Estimated by a model fitted to DFT

Mo (100) deposited on Ni3S2 (10-11)
functional: ML-estimated r²SCAN+rVV10
work of separation: 3.37 J/m2

SrZnO2 (001) deposited on K3As (0001)
functional: ML-estimated r²SCAN+rVV10
work of separation: 0.54 J/m2

YSe (100) deposited on Ta5B6 (010)
functional: ML-estimated r²SCAN+rVV10
work of separation: 2.56 J/m2

Fm-3m Cu(100) on R-3c Ti2O3(0001)
functional: ML-estimated r²SCAN+rVV10
work of separation: 1.99 J/m2

NiO (100) deposited on KDyS2 (0001)
functional: ML-estimated r²SCAN+rVV10
work of separation: 0.32 J/m2

Bi2Ru2O7 (111) deposited on cubic ZnS (111)A
functional: ML-estimated r²SCAN+rVV10
remark: this method failed a lab check: work of separation
work of separation: 1.3 J/m2

Fm-3m NiSi2(110) on Fm-3m Ir(111)
functional: ML-estimated r²SCAN+rVV10
work of separation: 4.38 J/m2

Pm-3m RuAl(110) on P63/mcm Y5Ge3(0001)
functional: ML-estimated r²SCAN+rVV10
work of separation: 2.89 J/m2